Machine-learning estimates for real and hypothetical materials:

[ML-DFT-r2SCAN] Y3PtGe3 in C2/m: estimated E_gap = 0.00 eV
[ML-r2SCAN with HSE06 band edges] ZrNi2Ga on an InGaP2 (110) substrate (remark: this method failed a lab check): n-type Schottky barrier height = 0.71 eV
[ML-DFT-r2SCAN] Y4La4RhPd31Al8 in No. 47: formation energy = -0.88 eV atom⁻¹
[ML-DFT-r2SCAN] LiCeHfN3 in Immm, (010) surface: E_vac − E_VBM = 3.74 eV
[an ML model of the study of a defect (r2SCAN+rVV10, against HSE06's band edges)] Sr3B2N4 in No. 221, interstitial S atom (S_i) (remark: further charges may be stable): ΔH_f of the defect at E_F = E_VBM + E_g/2 in its most favorable growth limit = 3.11 eV
[ML-DFT-r2SCAN] (001) MgGeBi2 surface in No. 115: electron work function = 4.34 eV
[ML-r2SCAN+rVV10] Te-Si-As glass (22 at.% Si and 19 at.% As, balance Te) (remark: a learned potential made the glass): ρ = 4.69 g/cm^3
[ML-DFT-r2SCAN] Ga3Si6N11 in P-62m: optical dielectric constant calculated with r2SCAN = 4.25
[ML-r2SCAN+rVV10] PbSnBr4 in No. 12: electron band mass = 0.45 m₀
[ML-BEEF-vdW, on RPBE's structures] (11-1) Hf5PtC3 surface in No. 12: E_ads(H) from BEEF-vdW = -0.91 eV
[ML-r2SCAN+U and HSE06] ZnMn2SnO6 in No. 146: total (electronic + ionic) dielectric constant = 16.4
[ML-r2SCAN+rVV10] R-3m La2GeI2 (0001) deposited on F-43m GaAs (111)B, lattice match 4 (remark: this method failed a lab check): work of separation per unit area = 0.22 J/m^2
[ML-HSE06+SOC] GaSb0.5As0.5/Mg0.8125Cd0.1875S heterojunction (substrate: MgS0.5Se0.5(110)) (remark: this method failed a lab check): ΔE_c (Cd0.1875Mg0.8125S relative to GaAs0.5Sb0.5) = 0.13 eV
[ML-r2SCAN+rVV10] KSb in P21/c, (11-1) surface: surface energy γ = 0.28 J/m^2
[ML-r2SCAN+rVV10 with HSE06 band edges] YAlO3 (001)–Co (0001) interface: n-type Schottky barrier height = 3.40 eV
[ML-r2SCAN with HSE06's shift] Se-Te-Ge glass (25 at.% Te and 11 at.% Ge, balance Se) (remark: a learned potential made the glass; this method failed a lab check): estimated Tauc band gap = 1.09 eV